Estimates, from a fitted model

Each compound, then its ML-estimated elastic constant C12 [GPa]
NiO$_2$: 104
erbium trihydride (ErH3): 31.3
Sr$_{0.3}$Ba$_{0.7}$Sn$_5$: 42.5
H2PbNi(IO4)2: 31.7
Ca3Gd2CF8: 56
CeIn$_2$Si$_2$: 45.9
Sm$_2$Si$_3$Pd (P6/mmm): 73
ZrGe (Fm-3m): 78
Tm$_2$Co$_5$Pt$_5$: 141
ZrCo$_3$: 147
Tb$_2$Zr$_2$O$_7$: 106
Pt0.96Mg0.04: 230
Pt0.98Au0.02: 249
LuTeBr: 15.7
Sc0.957Pb0.043: 43.4
K$_2$SeI$_6$: 12.3
OB: 60
Cu$_{0.86}$Ni$_{0.14}$: 133
BaNaF3: 31.0
Al$_2$MoO$_6$: 162
SbF$_5$ (P6$_3$/mmc): 6.2
Co0.7Pt1.3: 138
B$_2$Rh: 200
Ba$_3$Fe$_2$MoO$_9$: 101
Nb0.86Mo0.14: 140
Y$_3$Te$_2$Br$_3$O$_7$: 29.2
Fe$_{0.6}$Co$_{0.4}$: 142
W$_2$Se$_3$O$_{12}$: 36.6
LiBrO$_3$: 19.1
ErFe2B2C (I4/mmm): 115
Mg$_3$CuSn$_2$: 32.8
C0.8Ge0.2: 117